Neural-network predictions (not simulated directly):

We ran ML-r2SCAN+rVV10 on Cs2P2Se6 (space group Immm) and found that its dE_g/dP is -103 meV/GPa.

When Ba4InNbO8 (space group Cmmm) is calculated with ML-r²SCAN, the m_e* along c is 1.38 m_0.

When V5Zr2C3 (space group R-3m) is calculated with ML-r²SCAN, the v_l is 7.08 km s⁻¹.

When Gd21Ti5Zn35Pb3 (space group P4mm) is calculated with ML-r²SCAN, the transverse sound velocity is 2.14 km s⁻¹.

We ran ML-r²SCAN on NbVRh2 (space group P4/mmm) and found that its D(E_F) is 0.676 per eV per atom.

We ran ML-r²SCAN on Cu6PbZn (space group Pmm2) and found that its atomic volume is 13.7 A^3/atom.

We ran ML-r2SCAN+U on FeSnO(PO4) (space group P2_1/c) and found that its average phonon frequency is 426 cm⁻¹.

When Mg2In3Ag2HgAuSe9 (space group P-1) (at 300 K) is calculated with ML-r2SCAN+rVV10, the thermal-conductivity-weighted median phonon group velocity is 1.187 km s⁻¹.

When a neutral N vacancy (V_N) in MgCN2 (space group I-42d) (N-rich) is calculated with ML-r²SCAN, the ΔE_f without atomic relaxation is 4.53 eV.

We ran ML-r2SCAN+U on Ba4NiO6 (space group R-3c) and found that its constant-volume specific heat (Cv, 298 K) is 0.337 J/g·K.

We ran ML-r2SCAN+rVV10 shifted to the HSE06 gap on Si6H4O2AsBr (space group P2_1) and found that its predicted blueshift of the absorption onset from the bandgap is 0.159 eV.

We ran ML-r2SCAN+rVV10 on BaSb2 (space group Pnma) and found that its CIE L* is 72.1.